ML estimates for real and hypothetical materials (not first-principles results).

compound	functional	remark	n-type Schottky barrier [eV]
I4/mmm TiAl3(112) on C2/m Ga2O3(100)	ML-r2SCAN+rVV10 with HSE06 band edges	this method failed a lab check	0.08
Ac (100)/KCl (100) interface	ML-r2SCAN+rVV10 with HSE06 band edges	this method failed a lab check	0.83
I4/m Ti5Se4(100) on P63/mmc SrAgP(0001)	ML-r2SCAN+rVV10 with HSE06 band edges	this method failed a lab check	1.04
TiIr3 (110)/HfSe3 (10-1) interface	ML-r2SCAN+rVV10 with HSE06 band edges	this method failed a lab check	0.56